Output of a DFT surrogate

When amorphous Se56Te24As20 is calculated with ML-hybrid DFT (HSE06) (remark: a learned potential made the glass), the estimated gap without tail states is 1.8 eV.
We ran an ML model of a learned potential on amorphous Ge25Te75 and found that its density is 5.3 g/cm³.